Estimated by a model fitted to DFT

CaCN2(11-20)/CuAlS2(101) junction; surrogate r²SCAN+rVV10; work of separation: 1.7 J/m²
Rh(110)/Rb2CaH4(001) junction; surrogate r²SCAN+rVV10 (remark: this method failed a lab check: work of separation); work of separation: 1.1 J/m²
AlB2(10-12)/Mg2Si(110) junction; surrogate r²SCAN+rVV10 (remark: this method failed a lab check: work of separation); work of separation: 1.8 J/m²
Fe3Al2Si4(010)/BaSnF6(01-12) junction; surrogate r²SCAN+rVV10 (remark: this method failed a lab check: work of separation); work of separation: 1.8 J/m²